These calculated values have been blurred a little, so none is exact

| crystal | symmetry | case | method | remark | result |
|---|---|---|---|---|---|
| α-aluminum(III) oxide | R-3c | complex formed by C at the O position and Y at the Al position | approximate HSE06 | C_O–Y_Al(-2) has rearranged away from the named sites | complex binding energy for C_O′′ + Y_Al^× ⇌ (C_O-Y_Al)′′ (energy cost of separating the pair) 0.43 eV |
| monoclinic hafnium(IV) oxide | - | complex formed by S at the O position and the Li interstitial | approximate HSE06 | some electrons of S_O–Li_i(0) may be the host's own; some electrons of S_O–Li_i(-1) may be the host's own; a level of S_O–Li_i may be missing | (0/-) thermodynamic transition level above the valence band edge 5.3 eV |